rhombohedral BaMg$_3$Hg$_2$S$_6$ (R3c) was studied in ML-r²SCAN, where its ε$_∞$ (r2SCAN) equals 5.10.
Within ML-r²SCAN, hexagonal Li$_3$TaSeS$_3$ (P6$_3$) is found to have a clamped-ion dielectric permittivity ε(∞) of 3.78.
monoclinic Y$_2$O$_2$(SeO$_3$) (P2$_1$/c) was studied in ML-r²SCAN, where its clamped-ion dielectric permittivity ε(∞) equals 3.69.
Within ML-HSE, BeGa2S4 (I-4) is found to have a clamped-ion dielectric permittivity ε(∞) of 5.32.